Estimates from a network trained on simulations for materials that may not exist

We ran ML-r²SCAN on ErCr$_{4}$Zn$_{8}$ (space group I4/mmm) (remark: 4f moments left out) and found that its saturation magnetic polarisation J$_{s}$ is 0.004 T.
When Ni2GaCO6 (space group P1) is calculated with ML-r2SCAN+U, the saturation magnetic polarisation J$_{s}$ is 0.117 T.
We ran ML-r²SCAN on Y$_{4}$FeCoSi$_{4}$ (space group P2$_{1}$/m) and found that its saturation magnetic polarisation J$_{s}$ is 0.004 T.
We ran ML-r²SCAN on Ca4NiO3 (space group P-43m) and found that its saturation magnetic polarisation J$_{s}$ is 0.007 T.